Machine-learning estimates for real and hypothetical materials (not calculations).

ML-r²SCAN+rVV10 run on monoclinic ordered Sc₂Te₀.₅S₂.₅ (Pc, #7) finished: bulk modulus K = 60 GPa
ML-r2SCAN run on tetragonal Nd₂Si₃SmTi₃Zr₃ (I4̄m2, #119) finished: bulk modulus K = 84 GPa
ML-r²SCAN+U run on CeAsO3 (P21/m) finished: bulk modulus K = 98 GPa
ML-r2SCAN run on Y2Mg3Zn2Ag (Cm) finished: bulk modulus K = 59 GPa